Crystal; Space group; System; Method; Remark; Transition level above valence band (0/-1) [eV]
NbS3; P-1; Sb on S's site; ML-DD-RSH-CAM; further charges may be stable; 0.89
H₁₃C₁₀BrN₅O₄; Cc; Li_H defect; ML-HSE06; further charges may be stable; 2.55
BiScTe₃; R3m; N_Te defect; ML-HSE06; further charges may be stable; 0.02
AlAsS₄; P-42c; S_Al defect; ML-HSE06; further charges may be stable; 1.30